Learned estimates of DFT results (not simulated directly):

When Cs$_{2}$In$_{2}$TeAuSe$_{2}$ (Pm) is calculated with ML-r2SCAN, the F$_{vib}$ including zero-point energy at 50 K is 13.1 meV atom⁻¹.
When OsO (Pm$\bar{3}$m) is calculated with ML-r2SCAN, the F$_{vib}$ including zero-point energy at 50 K is 59.7 meV atom⁻¹.
We ran ML-r2SCAN on RaSb$_{2}$O$_{6}$ (P$\bar{3}$1m) and found that its F$_{vib}$ including zero-point energy at 50 K is 67.5 meV atom⁻¹.
When Rb$_{3}$Cd$_{2}$Br$_{3}$Cl$_{4}$ (Immm) is calculated with ML-r2SCAN+rVV10, the F$_{vib}$ including zero-point energy at 50 K is 16.9 meV atom⁻¹.
When Mg$_{3}$Cr$_{2}$Ge$_{3}$O$_{12}$ (Ia$\bar{3}$d) is calculated with ML-r2SCAN+U, the F$_{vib}$ including zero-point energy at 50 K is 74.2 meV atom⁻¹.
We ran ML-r2SCAN on Sr7Zr(AlO3)6 (R-3) and found that its F$_{vib}$ including zero-point energy at 50 K is 68.4 meV atom⁻¹.
When KAlP$_{4}$O$_{12}$ (C2/m) is calculated with ML-r2SCAN, the F$_{vib}$ including zero-point energy at 50 K is 99.8 meV atom⁻¹.
We ran ML-r2SCAN on Y$_{2}$CdBi$_{2}$S$_{2}$O$_{5}$ (P1) and found that its F$_{vib}$ including zero-point energy at 50 K is 46.1 meV atom⁻¹.